# Predictions of a model fitted to DFT for known or invented materials (not first-principles results)

compound; functional; remark; formation energy [eV per atom]
amorphous Zr43Ba30Hf27 oxide; ML-r²SCAN+rVV10; a learned potential made the glass; -3.6
amorphous 61HfO₂–22MgO–17SiO₂ (mol%); ML-r²SCAN+rVV10; a learned potential made the glass; -3.5
a-Ga₂₈S₇₂; ML-r²SCAN+rVV10; a learned potential made the glass; -0.4
amorphous Ge51Ti31Bi18 oxide; ML-r²SCAN+rVV10; a learned potential made the glass; -2.1